crystal; symmetry; case; functional; remark; result
(-111) Ru5Ge3 surface; P1; -; ML-r2SCAN; -; WF 4.8 eV
(0001) PtAuIn2 surface; P-3m1; -; ML-r2SCAN; -; γ_surf 1.0 J/m²
BaSn2P2; P42mc; T/K = 300; ML-r2SCAN; -; κ_lat without phonon-isotope scattering 1.5 W/(m K)
(011) V11Pt surface; Immm; -; ML-r2SCAN; -; WF 3.9 eV
Ca4MgSi2N6; Fddd; Se on N's site, in the growth that favours it most; ML-r²SCAN with HSE06 band edges; further charges may be stable; energy of defect formation with the Fermi level at the gap centre 2.7 eV
K2LaNb5O15; P4/mbm; -; ML-r2SCAN; -; bulk modulus B 173 GPa
(110) Ta3NbW2 surface; P4/mmm; -; ML-r2SCAN; -; γ_surf 2.8 J/m²
YBAuZn; F-43m; -; ML-r2SCAN; -; plasma energy 6.1 eV